{"formula": "V3Sb15Pt2Au10", "sg": "I4/m", "xc": "ML-r²SCAN+rVV10", "ρ [g/cm3]": 10.5}
{"formula": "Fe4Re4Mo5", "sg": "C2/m", "xc": "ML-r²SCAN", "visible light transmission (VLT) through a 10 nm film [%]": 13.3}
{"formula": "Mg4Sr5Ni", "sg": "P4_332", "xc": "ML-r²SCAN", "root-mean-square Fermi velocity [×10⁵ m/s]": 3.63}
{"formula": "V9GaSn2", "sg": "P-3c1", "xc": "ML-PBEsol", "density of states at the Fermi energy [per eV per atom]": 1.37}
{"formula": "Ca4Si2O7F2", "sg": "P21/c", "case": "Zn on Ca's site, in the growth that favours it most", "xc": "ML-r²SCAN with HSE06 band edges", "remark": "further charges may be stable", "formation energy in the -1 charge state with the Fermi level at the valence band maximum [eV]": 6.43}
{"formula": "K2SrNpTe4", "sg": "P2/m", "xc": "ML-r²SCAN+rVV10", "E(VB) − E(VB−1) in the spin channel of the valence-band maximum [eV]": 0.074}
{"formula": "Sr4Ca2Zn3Bi3Sb3", "sg": "Pm", "xc": "ML-r²SCAN+rVV10", "longitudinal wave velocity [km s⁻¹]": 3.51}
{"formula": "Li5SbO4Cl2", "sg": "Amm2", "xc": "ML-r²SCAN shifted to the HSE06 gap", "index of refraction n for 589 nm light": 1.71}
{"formula": "Ca4Sc4Si3Ge", "sg": "P-31m", "xc": "ML-r²SCAN", "Im ε_inter at ħω = 1 eV": 13.7}
{"formula": "AgPd14Pt7Rh2", "sg": "P-3m1", "xc": "ML-r²SCAN", "R at λ = 633 nm [%]": 75.0}
{"formula": "Ba2MnCeS5", "sg": "Cmc2_1", "xc": "ML-r²SCAN+rVV10", "Curie–Weiss temperature [K]": -130}
{"formula": "YVO4", "sg": "Pnc2", "xc": "ML-HSE06", "predicted E_g (with SOC) [eV]": 3.94}
{"formula": "ScTaO4", "sg": "P2/c", "xc": "ML-r²SCAN", "refractive index": 2.14}
{"formula": "Ga3SeF7", "sg": "P3m1", "xc": "ML-r²SCAN+rVV10", "in-plane (ab) hole effective mass [m_e]": 6.8}
{"formula": "Al2CuO4", "sg": "C2/m", "xc": "ML-r²SCAN", "below-bandgap Fresnel reflectance": 0.100}
{"formula": "ordered Hg0.25Cd0.75Se", "sg": "P-4m2", "xc": "ML-r²SCAN+rVV10", "elastic constant C13 [GPa]": 50}